Estimates from a network trained on simulations for real and hypothetical materials (not calculations)

ML-r²SCAN+rVV10 predicts that amorphous Si₃₃.₉Sc₂.₅O₄₇.₇N₁₅.₉ (remark: a learned potential made the glass) has a ρ of 2.55 g/cc. ML-DFT-r2SCAN gives amorphous Co47Ni25Zr26Al2 (remark: a learned potential made the glass) a ρ of 8.08 g/cc. ML-r²SCAN+rVV10 gives amorphous Zr13As7Se54Te26 (remark: a learned potential made the glass) a ρ of 4.94 g/cc. ML-r²SCAN+rVV10 predicts that amorphous tungsten-selenium-sulfur (17 at.% W, 5 at.% Se and 78 at.% S) (remark: a learned potential made the glass) has a ρ of 3.56 g/cc. ML-r²SCAN+rVV10 predicts that amorphous La42Si31Hf27 oxide (remark: a learned potential made the glass) has a ρ of 6.01 g/cc. ML-DFT-r2SCAN gives amorphous niobium-tungsten-molybdenum (54 at.% Nb, 29 at.% W and 17 at.% Mo) (remark: a learned potential made the glass) a ρ of 11.38 g/cc. ML-r²SCAN+rVV10 predicts that amorphous In56Ga30Sn14 oxide (remark: a learned potential made the glass) has a ρ of 6.43 g/cc. ML-r²SCAN+rVV10 gives amorphous gallium-indium-tellurium-selenium (24 at.% Ga, 10 at.% In, 44 at.% Te and 22 at.% Se) (remark: a learned potential made the glass) a ρ of 5.31 g/cc. ML-r²SCAN+rVV10 predicts that amorphous Zr₁₉.₈La₁₆.₂O₆₄ (remark: a learned potential made the glass) has a ρ of 5.84 g/cc. ML-r²SCAN+rVV10 predicts that amorphous S30Se70 (remark: a learned potential made the glass) has a ρ of 3.56 g/cc. ML-r²SCAN+rVV10 predicts that amorphous In₂₁.₈Al₁₀.₅Zn₉.₆O₅₈.₁ (remark: a learned potential made the glass) has a ρ of 5.76 g/cc. ML-r²SCAN+rVV10 predicts that amorphous Te46Pb23Al21La10 oxide (remark: a learned potential made the glass) has a ρ of 5.88 g/cc. ML-r²SCAN+rVV10 gives amorphous Si68Bi32 oxide (remark: a learned potential made the glass) a ρ of 4.50 g/cc. ML-DFT-r2SCAN predicts that amorphous cobalt-gallium-zirconium (82 at.% Co, 11 at.% Ga and 7 at.% Zr) (remark: a learned potential made the glass) has a ρ of 8.61 g/cc. ML-r²SCAN+rVV10 predicts that amorphous W48B30Al22 oxide (remark: a learned potential made the glass) has a ρ of 4.30 g/cc. ML-r²SCAN+rVV10 predicts that amorphous As37In20Se43 (remark: a learned potential made the glass) has a ρ of 5.11 g/cc. ML-DFT-r2SCAN gives amorphous Rh88P12 (remark: a learned potential made the glass) a ρ of 9.53 g/cc. ML-r²SCAN+rVV10 predicts that amorphous germanium-antimony-tellurium (23 at.% Ge, 26 at.% Sb and 51 at.% Te) (remark: a learned potential made the glass) has a ρ of 5.74 g/cc. ML-DFT-r2SCAN gives amorphous iron-tantalum-phosphorus (46 at.% Fe, 18 at.% Ta and 36 at.% P) (remark: a learned potential made the glass) a ρ of 8.91 g/cc. ML-r²SCAN+rVV10 gives amorphous Si₂₃.₂Ca₁₀.₇Zr₃O₆₃.₁ (remark: a learned potential made the glass) a ρ of 2.81 g/cc. ML-r²SCAN+rVV10 predicts that amorphous As51Zr49 oxide (remark: a learned potential made the glass) has a ρ of 4.67 g/cc. ML-r²SCAN+rVV10 predicts that amorphous Al₁₇.₈In₁₃.₁Zn₁₁.₄O₅₇.₇ (remark: a learned potential made the glass) has a ρ of 5.00 g/cc. ML-r²SCAN+rVV10 predicts that amorphous Si84B9Cu7 oxide (remark: a learned potential made the glass) has a ρ of 2.30 g/cc. ML-r²SCAN+rVV10 gives amorphous Ta₂₇.₂Sn₄.₁O₅₃.₆N₁₅.₁ (remark: a learned potential made the glass) a ρ of 8.08 g/cc.